Estimated by a model fitted to DFT

Compound; Symmetry; Case; Functional; Complex binding energy for Sb_Hf′ + W_Si• -> (Sb_Hf–W_Si)× (positive = bound) [eV]
hafnium orthosilicate; I4_1/amd, #141; defect pair of Sb substituting for Hf and W substituting for Si (Sb_Hf–W_Si); estimated HSE06; 1.05